- monoclinic Nb1 O4 Sc1 (P2/c): ML-r2SCAN shifted to the HSE06 gap ν<sub>d</sub> 30.5
- monoclinic B8 Br2 H13 N1 O4 (P2<sub>1</sub>): ML-r2SCAN+rVV10 shifted to the HSE06 gap ν<sub>d</sub> 46.9
- monoclinic Nb3 O10 V1 (C2/c): ML-r2SCAN shifted to the HSE06 gap ν<sub>d</sub> 17.0
- cubic Nb1 O6 Ra2 Sc1 (Fm-3m): ML-r2SCAN shifted to the HSE06 gap ν<sub>d</sub> 26.6
- orthorhombic Ag1 Cl5 Rb2 Sr1 (Cmc2<sub>1</sub>): ML-r2SCAN+rVV10 shifted to the HSE06 gap ν<sub>d</sub> 42.9
- rhombohedral C2 F2 O6 Pb2 Sn1 (R-3m): ML-r2SCAN+rVV10 shifted to the HSE06 gap ν<sub>d</sub> 25.3
- hexagonal Nb4 O11 Sr1 (P6<sub>3</sub>22): ML-r2SCAN shifted to the HSE06 gap ν<sub>d</sub> 19.8
- triclinic As1 Ca2 N3 (P-1): ML-r2SCAN shifted to the HSE06 gap ν<sub>d</sub> 20.9
- monoclinic Mn2 O8 S3 (C2/c): ML-r2SCAN shifted to the HSE06 gap ν<sub>d</sub> 44.0
- tetragonal Br1 Dy2 I1 O2 (P4mm): ML-r2SCAN+rVV10 shifted to the HSE06 gap ν<sub>d</sub> 30.2
- triclinic Fe1 Ga4 H12 N8 (P-1): ML-r2SCAN+rVV10 shifted to the HSE06 gap ν<sub>d</sub> 33.2
- monoclinic Be1 F4 Sr1 (P2<sub>1</sub>/c): ML-r2SCAN shifted to the HSE06 gap ν<sub>d</sub> 120